Surrogate-model predictions

Task: estimate the surrogate HSE06 result for a hafnium-for-indium substitution paired with a phosphorus vacancy in InP.
Answer: binding energy (positive if they attract) (Fermi level at the conduction band's bottom) 0.44 eV

Task: estimate the ML-estimated HSE06 result for an yttrium-for-hafnium substitution paired with an oxygen self-interstitial in m-HfO2 (remark: shallow levels aren't counted).
Answer: transition level above valence band (+2/+1) 0.24 eV

Task: estimate the ML-HSE06 result for a hafnium-for-silicon substitution paired with a rhenium-for-silicon substitution in tetragonal ZrSiO4 [I4_1/amd].
Answer: binding energy (positive if they attract) (Hf_Si(0) + Re_Si(-2) → Hf_Si–Re_Si(-2)) 0.33 eV

Task: estimate the ML-predicted HSE06 result for a silicon-for-boron substitution paired with chromium at an interstitial site in c-BN (remark: shallow levels aren't counted).
Answer: transition level above valence band (0/-1) 5.4 eV

Q: What does estimated HSE06 give for a silicon-for-aluminum substitution paired with a zinc-for-aluminum substitution in AlN?
A: The binding energy (positive if they attract) (between neutral defects) is 5.34 eV.

Task: estimate the ML-estimated HSE06 result for a magnesium-for-titanium substitution paired with chromium at an interstitial site in anatase TiO2.
Answer: binding energy (positive if they attract) (between neutral defects) 4.83 eV

Task: estimate the ML-estimated r²SCAN result for hafnium diffusing interstitially in zinc-blende BAs (q = 0).
Answer: migration barrier 2.64 eV

Task: estimate the estimated HSE06 result for Hf on Ga's site next to interstitial F in wurtzite GaN [P63mc].
Answer: binding energy (positive if they attract) (between neutral defects) 3.55 eV

Task: estimate the ML-predicted HSE06 result for substitutional sulfur paired with cobalt at an interstitial site in Si.
Answer: binding energy (positive if they attract) (S_Si(0) + Co_i(+1) → S_Si–Co_i(+1)) 0.9 eV

Task: estimate the ML-predicted HSE06 result for an iron-for-germanium substitution paired with a magnesium-for-germanium substitution in α-quartz GeO2.
Answer: binding energy (positive if they attract) (between neutral defects) 1.33 eV

Q: What does surrogate r²SCAN give for Sn migration by the interstitial mechanism in Al2O3 [R-3c] (corundum, charge +2)?
A: The migration barrier is 2.47 eV.

Task: estimate the ML-HSE06 result for Ca on Sc's site next to Sr on Sc's site in cubic Sc2O3 [Ia-3] (remark: shallow levels aren't counted).
Answer: transition level above valence band (0/-2) 1.13 eV

Task: estimate the ML-predicted r²SCAN result for nitrogen diffusing interstitially in 4H-SiC (q = +3).
Answer: migration barrier 1.74 eV

Q: What does ML-HSE06 give for a vacancy of Ge next to interstitial Cu in zinc-blende SiGe [F-43m] (an ordered alloy) (remark: shallow levels aren't counted)?
A: The transition level above valence band (+1/0) is 0.07 eV.

Task: estimate the estimated HSE06 result for F on S's site next to Nb on Mo's site in 2H-MoS2 [P63/mmc].
Answer: binding energy (positive if they attract) (Fermi level at mid-gap) 0.63 eV

Task: estimate the ML-estimated HSE06 result for substitutional sulfur paired with oxygen at an interstitial site in Ge (remark: shallow levels aren't counted).
Answer: transition level above valence band (+2/+1) 0.28 eV

Q: What does ML-estimated HSE06 give for vacancy-mediated nickel diffusion on the zinc sublattice in ZnO (q = 0)?
A: The migration barrier is 1.42 eV.

Q: What does ML-estimated HSE06 give for K on Ga's site next to interstitial O in β-Ga2O3 [C2/m]?
A: The binding energy (positive if they attract) (K_Ga(-1) + O_i(0) → K_Ga–O_i(-1)) is 1.55 eV.

Q: What does ML-HSE06 give for a tantalum-for-zirconium substitution paired with iron at an interstitial site in monoclinic ZrO2?
A: The binding energy (positive if they attract) (Fermi level at the conduction band's bottom) is 0.45 eV.

Task: estimate the surrogate HSE06 result for a boron-for-gallium substitution paired with hydrogen at an interstitial site in CuAu-type InGaAs2 (compositionally ordered alloy).
Answer: binding energy (positive if they attract) (between neutral defects) 0.35 eV

Task: estimate the ML-predicted HSE06 result for a barium-for-indium substitution paired with a gallium-for-indium substitution in bixbyite In2O3 [Ia-3].
Answer: binding energy (positive if they attract) (Fermi level at the host's own trapped hole's level) 0.6 eV

Task: estimate the ML-HSE06 result for a chlorine-for-oxygen substitution paired with a silicon vacancy in sinoite (Si2N2O).
Answer: binding energy (positive if they attract) (Cl_O(+1) + v_Si(-1) → Cl_O–v_Si(0)) 4.76 eV

Q: What does ML-predicted HSE06 give for a zinc-for-silicon substitution paired with a zirconium-for-silicon substitution in beta-Si3N4 [P6_3/m]?
A: The binding energy (positive if they attract) (Fermi level at the conduction band's bottom) is -1.58 eV.

Q: What does estimated HSE06 give for a hafnium-for-yttrium substitution paired with vanadium at an interstitial site in cubic Y2O3 (remark: shallow levels aren't counted)?
A: The transition level above valence band (0/-1) is 5.19 eV.

Task: estimate the ML-predicted HSE06 result for a potassium-for-tungsten substitution paired with a molybdenum-for-tungsten substitution in 2H-WS2.
Answer: binding energy (positive if they attract) (Fermi level at mid-gap) 0.11 eV

Task: estimate the ML-HSE06 result for interstitial H next to interstitial Li in CaF2 [Fm-3m] (remark: shallow levels aren't counted).
Answer: transition level above valence band (+2/0) 5.36 eV

Q: What does ML-HSE06 give for an arsenic-for-oxygen substitution paired with an yttrium-for-hafnium substitution in tetragonal HfSiO4 [I4_1/amd]?
A: The binding energy (positive if they attract) (between neutral defects) is 2.77 eV.

Q: What does ML-HSE06 give for a hafnium-for-zinc substitution paired with an indium-for-zinc substitution in zinc-blende ZnS [F-43m] (remark: shallow levels aren't counted)?
A: The transition level above valence band (+3/+2) is 2.04 eV.

Task: estimate the estimated HSE06 result for vacancy-mediated iodine diffusion on the oxygen sublattice in hexagonal La2O3 (q = +3).
Answer: migration barrier 1.92 eV

Q: What does ML-predicted HSE06 give for a carbon self-interstitial paired with manganese at an interstitial site in cubic diamond (C) (remark: shallow levels aren't counted)?
A: The transition level above valence band (0/-1) is 4.21 eV.

Task: estimate the ML-HSE06 result for a carbon-for-oxygen substitution paired with a cerium vacancy in ceria (CeO2).
Answer: binding energy (positive if they attract) (C_O(0) + v_Ce(-4) → C_O–v_Ce(-4)) 1.11 eV

Q: What does ML-estimated r²SCAN give for Si migration by the interstitial mechanism in AlAs [F-43m] (zinc-blende, charge 0)?
A: The migration barrier is 0.9 eV.